Predictions of a model fitted to DFT

interface of GaAsSb (Sb content 93.75%) with ZnSe on a (001) GaAs substrate by ML-HSE06+SOC (remark: this method failed a lab check) => conduction band lineup (ZnSe measured from GaAs0.0625Sb0.9375) 0.0 eV
Ba3LaCuAs4 (Ima2), temperature: 300 by ML-r²SCAN => average lattice thermal conductivity κL at 300 K without isotope scattering (Boltzmann transport equation, r2SCAN) 1.4 W/(m K)
monoclinic MgWO4·H2O (P21/c, no. 14), (100)-oriented surface, from the bulk band edges by ML-HSE06 => E_vac − E_VBM 8.8 eV
interface of AgNbO3 with Ba0.5Ca0.5Hf0.25Ti0.75O3 on a (001) SrTiO3 substrate by an ML model of a dielectric-dependent hybrid+SOC (remark: this method failed a lab check) => conduction band lineup (Ba0.5Ca0.5Hf0.25Ti0.75O3 measured from AgNbO3) 0.6 eV
tetragonal Ni14ZnAl2Te3 (P4/mmm, no. 123) by ML-HSE06 => estimated E_gap 0.0 eV
monoclinic Al2Ni3B2 (P2/m, no. 10), (10-1)-oriented surface by ML-r²SCAN => work function Φ 4.7 eV
VSe2/single-layer ZrS2 by ML-r2SCAN+rVV10 with HSE06 band edges (remark: this method failed a lab check) => Schottky barrier height for electrons 0.3 eV
monoclinic BaGeS2 (P21/c, no. 14), Ba/Ge site exchange, charge: 0 by ML-r2SCAN+rVV10 => swap energy ΔE_swap for two nearby atoms 2.2 eV
monoclinic BaN3Br (P21/m, no. 11) by ML-r²SCAN => hole effective mass mp* 4 m0
orthorhombic HfTeS (Pnma, no. 62), (101)-oriented surface by ML-r²SCAN => E_vac − E_VBM 5.4 eV
orthorhombic Ir3N (Cmcm, no. 63) by ML-r²SCAN => B0 339 GPa
Cu2GeTe3 (P21/c) by ML-r2SCAN+rVV10 => average electron effective mass 0.4 m0
monoclinic La6N3S4Br (Pm, no. 6) by ML-HSE06 => estimated E_gap 2.3 eV
Ca2ScSbO6 (P21/c), (001) surface by ML-r²SCAN => surface energy σ 1.4 J/m2
cubic CuEu2H6 (Fm-3m, no. 225), neutral vacant Cu site (Va_Cu), in the copper-rich limit by ML-r²SCAN => defect formation energy 0.8 eV
interface of BaHf0.75Ge0.25O3 with LaScO3 on a (001) PbZrO3 substrate by an ML model of a dielectric-dependent hybrid+SOC (remark: this method failed a lab check) => valence band lineup (BaHf0.75Ge0.25O3 measured from LaScO3) -0.3 eV
trigonal In2Y3La6Sb11 (P-3m1, no. 164) by ML-r2SCAN+rVV10 => formation energy per atom -1.2 eV atom⁻¹
orthorhombic SnHfCa2O6 (Pmn21, no. 31), T = 300 K by ML-r²SCAN => monoisotopic lattice thermal conductivity 5 W/(m K)
amorphous Al44Si34La22 oxynitride with 23% N by ML-r²SCAN (remark: a learned potential made the glass) => formation energy per atom (ΔEf) -2.7 eV atom⁻¹
PrSr3P3 (P63/mmc), at 300 K by ML-r²SCAN => monoisotopic lattice thermal conductivity 1.6 W/(m K)
cubic BiPtLa (F-43m, no. 216) by ML-r²SCAN => estimated E_gap 0.1 eV
trigonal RhIr5AlTi2Ta5 (P3m1, no. 156) by ML-r²SCAN => rigidity modulus 99 GPa
Pnma Cr3C2(101) on Fm-3m NaBr(100) by ML-r2SCAN+rVV10 with HSE06 band edges (remark: this method failed a lab check) => Schottky barrier height for electrons 1.2 eV
TlSmSe2 (R-3m), (0001) surface, from the bulk band edges by ML-r2SCAN+rVV10 (remark: 4f levels left out) => E_vac − E_VBM 3.8 eV